Predictions of a model fitted to DFT for known or invented materials.

Calculations on TiAl(101) on C(111) (diamond structure) with ML-r2SCAN+rVV10 (remark: this method failed a lab check) yield a work of separation of 2.14 J/m^2.
With ML-r2SCAN+rVV10, we obtain for a film of Os(0001) on rock salt-type CaO(110) (remark: this method failed a lab check) a work of separation of 1.70 J/m^2.
Calculations on a film of Pb(111) on tugarinovite-type MoO2(100) with ML-r2SCAN+rVV10 (remark: this method failed a lab check) yield a work of separation of 0.71 J/m^2.
With ML-r2SCAN+rVV10, we obtain for a film of NiAl(110) on B-type pentoxide-type Nb2O5(110) (remark: this method failed a lab check) a work of separation of 1.03 J/m^2.
With ML-r2SCAN+rVV10, we obtain for Li(110) on RuO2(101) (rutile structure) (remark: this method failed a lab check) a work of separation of 3.46 J/m^2.
With ML-r2SCAN+rVV10, we obtain for a film of W(110) on monoclinic tungsten trioxide-type WO3(−101) (remark: this method failed a lab check) a work of separation of 1.60 J/m^2.
Calculations on a film of Fe(110) on tugarinovite-type WO2(111) with ML-r2SCAN+rVV10 (remark: this method failed a lab check) yield a work of separation of 2.52 J/m^2.
Calculations on Li(110) on ZrSi(210) (FeB structure) with ML-r2SCAN+rVV10 (remark: this method failed a lab check) yield a work of separation of 1.74 J/m^2.